Rough figures, taken from calculations and perturbed at random

## alpha-GaN, complex of one N atom in an interstitial position and the Sn-on-Ga substitution at nearest-neighbour separation
approximate HSE06 results
pair binding energy for a Fermi level at the conduction band's bottom: 0.72 eV

## HfZrO4 (space group Pc), W on Hf's site next to a vacancy of O, an ordered alloy
approximate HSE06 results
remark: some electrons of W_Hf–v_O(-3) may be the host's own
CBM-referenced depth of ε(-2/-3): 0.4 eV

## zinc-blende GaP, vacancy-mediated La_Ga (V_Ga partner) in the -3 charge state
approximate r2SCAN results
remark: The r2SCAN search in 216 sites also met a path whose top is at only about 2.2 eV
energy barrier for diffusion (excluding formation) (in all three dimensions): 2.42 eV

## monoclinic HfO2, Al_Hf-Lu_Hf complex
approximate HSE06 results
remark: the host may rearrange around Al_Hf–Lu_Hf(0)
pair binding energy at total charge 0: 0.96 eV